ML-HSE06+SOC gives AlSb/Hg0.1875Zn0.8125Se0.25Te0.75 on InP(001) (remark: this method failed a lab check) an electron barrier from the first layer into the second layer of -0.23 eV. ML-HSE06+SOC predicts that AlP/In0.25Al0.75As0.1875Sb0.8125 on In0.875Al0.125As(001) (remark: this method failed a lab check) has an electron barrier from the first layer into the second layer of 0.92 eV. ML-HSE06+SOC predicts that ZnTe0.875S0.125/AlSb0.3125As0.6875 on In0.5625Al0.4375P(001) (remark: this method failed a lab check) has an electron barrier from the first layer into the second layer of -0.45 eV. ML-HSE06+SOC gives Hg0.25Cd0.6875Mg0.0625Se0.4375Te0.5625/InAs on GaSb(001) (remark: this method failed a lab check) an electron barrier from the first layer into the second layer of -0.41 eV. ML-HSE06+SOC gives In0.125Ga0.875As0.1875Sb0.8125/InP on In0.125Al0.875Sb(001) (remark: this method failed a lab check) an electron barrier from the first layer into the second layer of -0.08 eV. ML-HSE06+SOC predicts that Ga0.4375In0.5625As/In0.125Al0.6875Ga0.1875As0.375P0.625 on In0.25Al0.75As(001) (remark: this method failed a lab check) has an electron barrier from the first layer into the second layer of 0.50 eV. ML-HSE06+SOC gives Si/In0.4375Al0.5625As0.375P0.625 on Si0.75Ge0.25(001) (remark: this method failed a lab check) an electron barrier from the first layer into the second layer of 0.41 eV. ML-HSE06+SOC gives Al0.625In0.375As/Zn0.125Cd0.1875Mg0.6875Se on GaAs(001) (remark: this method failed a lab check) an electron barrier from the first layer into the second layer of -0.22 eV. ML-HSE06+SOC predicts that In0.1875Al0.5625Ga0.25As0.9375Sb0.0625/Ge0.28125Si0.71875 on InP(001) (remark: this method failed a lab check) has an electron barrier from the first layer into the second layer of -0.65 eV. ML-HSE06+SOC gives CdSe/Cd0.875Mg0.125S0.25Se0.75 on ZnTe(110) (remark: this method failed a lab check) an electron barrier from the first layer into the second layer of 0.10 eV. ML-HSE06+SOC predicts that Ga0.125In0.875As/Ga0.6875Al0.3125Sb on InP(001) (remark: this method failed a lab check) has an electron barrier from the first layer into the second layer of 1.07 eV. ML-HSE06+SOC predicts that In0.0625Al0.9375P/ZnSe on GaAs(110) (remark: this method failed a lab check) has an electron barrier from the first layer into the second layer of 0.07 eV. ML-HSE06+SOC gives Ga0.375In0.625As/Ga0.875Al0.125As on InP(001) (remark: this method failed a lab check) an electron barrier from the first layer into the second layer of 0.38 eV. ML-HSE06+SOC gives GaSb/In0.5Al0.5As0.25P0.75 on In0.625Al0.375As(001) (remark: this method failed a lab check) an electron barrier from the first layer into the second layer of -0.18 eV. ML-HSE06+SOC predicts that GaSb/Zn0.5Cd0.5Se0.5625Te0.4375 on InAs(001) (remark: this method failed a lab check) has an electron barrier from the first layer into the second layer of -0.22 eV. ML-HSE06+SOC gives InAs0.1875P0.8125/In0.125Ga0.875As0.375Sb0.625 on InAs(001) (remark: this method failed a lab check) an electron barrier from the first layer into the second layer of 0.11 eV. ML-HSE06+SOC predicts that Cd0.0625Mg0.9375Se0.6875Te0.3125/InAs on InP(001) (remark: this method failed a lab check) has an electron barrier from the first layer into the second layer of -1.24 eV. ML-HSE06+SOC predicts that GaSb0.8125P0.1875/GaSb on AlSb(110) (remark: this method failed a lab check) has an electron barrier from the first layer into the second layer of 0.28 eV. ML-HSE06+SOC gives GaSb/InSb0.125As0.875 on AlAs0.25Sb0.75(001) (remark: this method failed a lab check) an electron barrier from the first layer into the second layer of -0.95 eV. ML-HSE06+SOC gives Al0.6875In0.3125As/In0.125Al0.75Ga0.125As0.6875Sb0.3125 on InP(001) (remark: this method failed a lab check) an electron barrier from the first layer into the second layer of 0.17 eV. ML-HSE06+SOC predicts that Hg0.375Zn0.625S0.625Se0.375/Al0.1875Ga0.8125As on GaAs(001) (remark: this method failed a lab check) has an electron barrier from the first layer into the second layer of 0.74 eV. ML-HSE06+SOC predicts that In0.5Ga0.5As0.9375P0.0625/GaSb0.25As0.75 on InP(001) (remark: this method failed a lab check) has an electron barrier from the first layer into the second layer of 0.22 eV. ML-HSE06+SOC gives Zn0.5Hg0.5Se/Cd0.3125Zn0.6875Se on GaAs(001) (remark: this method failed a lab check) an electron barrier from the first layer into the second layer of 0.81 eV. ML-HSE06+SOC gives Ga0.375In0.625As/GaSb0.6875As0.3125 on InP(001) (remark: this method failed a lab check) an electron barrier from the first layer into the second layer of 0.65 eV. ML-HSE06+SOC predicts that GaAs/Al0.6875Ga0.3125As0.4375Sb0.5625 on InAs(001) (remark: this method failed a lab check) has an electron barrier from the first layer into the second layer of 0.95 eV. ML-HSE06+SOC gives Al0.25Ga0.75As/Hg0.375Zn0.625S0.5Te0.5 on InP(001) (remark: this method failed a lab check) an electron barrier from the first layer into the second layer of -0.25 eV. ML-HSE06+SOC predicts that Cd0.4375Zn0.5625S/Hg0.25Zn0.1875Mg0.5625S on GaAs(001) (remark: this method failed a lab check) has an electron barrier from the first layer into the second layer of -0.07 eV. ML-HSE06+SOC gives InAs0.4375P0.5625/GaAs0.0625Sb0.9375 on InP(001) (remark: this method failed a lab check) an electron barrier from the first layer into the second layer of 0.72 eV. ML-HSE06+SOC predicts that In0.125Al0.5625Ga0.3125N/Mg0.25Cd0.0625Zn0.6875O on GaN(10−10) (remark: this method failed a lab check) has an electron barrier from the first layer into the second layer of -0.42 eV. ML-HSE06+SOC predicts that GaSb0.3125As0.6875/In0.3125Ga0.6875As0.875P0.125 on GaAs(001) (remark: this method failed a lab check) has an electron barrier from the first layer into the second layer of -0.28 eV. ML-HSE06+SOC gives AlSb0.0625As0.9375/GaP0.375As0.625 on GaAs(001) (remark: this method failed a lab check) an electron barrier from the first layer into the second layer of 0.15 eV. ML-HSE06+SOC gives Al0.9375Ga0.0625Sb/In0.1875Al0.8125Sb on InAs(001) (remark: this method failed a lab check) an electron barrier from the first layer into the second layer of -0.01 eV.